Estimates from a network trained on simulations for real and hypothetical materials (not calculations)

When a film of SrSe (100) on Ba₂MgWO₆ (111) is calculated with ML-r2SCAN+rVV10 with HSE06 band edges, the valence band offset Ev(SrSe) − Ev(Ba₂MgWO₆) is 1.9 eV. When the KICl₄(011) surface (Fddd) is calculated with ML-r²SCAN, the γ_surf is 0.1 J/m². We ran ML-r2SCAN with hybrid band edges on an a-Tm₀.₇Sr₀.₃O₁.₃₅ gate dielectric on MoSe₂ monolayer (remark: a learned potential made the glass; this method failed a lab check; 4f levels left out) and found that its conduction band discontinuity (Tm₀.₇Sr₀.₃O₁.₃₅ relative to MoSe₂) is 3.1 eV. We ran ML-HSE on W₂Sn₂Ti₃O₁₆ (Aea2) and found that its estimated band gap is 3.1 eV. We ran ML-BEEF-vdW, on RPBE's structures on the Sn₅Ag₆Tm₃(011) surface (Immm) and found that its energy of adsorption Ead of oxygen at the BEEF-vdW level is -1.5 eV. When a-SiO₂ with a Hf₃Al overlayer is calculated with ML-r²SCAN (remark: a learned potential made the glass; this method failed a lab check), the WF_eff is 3.8 eV. We ran ML-HSE06 with spin–orbit coupling on InAs/In0.9375Al0.0625P on CdS0.5Te0.5(001) (remark: this method failed a lab check) and found that its conduction band offset Ec(In₀.₉₃₇₅Al₀.₀₆₂₅P) − Ec(InAs) is 0.5 eV. When a dilute Ga impurity in Rh is calculated with ML-r²SCAN, the enthalpy of solution from the pure element is -1.2 eV. When the (110) surface of Rb2KMg2Cl7 (I4/mmm) (from the bulk band edges) is calculated with ML-r2SCAN+rVV10, the E_vac − E_VBM is 7.6 eV. When LaNbIn (P21) is calculated with ML-r²SCAN, the plasma frequency is 2.1 eV. We ran ML-r2SCAN with HSE06 band edges on La on Sr's site in Sr2CdN2 (I4/mmm) (in the growth that favours it most) (remark: further charges may be stable) and found that its E_form (EF at midgap) is -0.3 eV. We ran ML-r²SCAN on the Pd₄V₅Sb₄(301) surface (I4/m) and found that its electron work function is 4.4 eV.